Surrogate-model predictions

formula	symmetry	system	theory	result
monoclinic ZrO2	P21/c	one Se atom in place of a host O atom directly beside Al substituting for Zr	estimated HSE06	Fermi-level-dependent binding energy at mid-gap 1.18 eV
m-HfO2	-	nearest-neighbor pair of a Lu_Hf substitution and Be substituting for Hf	estimated HSE06	binding energy (positive if they attract) (Be_Hf(+1) + Lu_Hf(-1) → Be_Hf–Lu_Hf(0)) 1.1 eV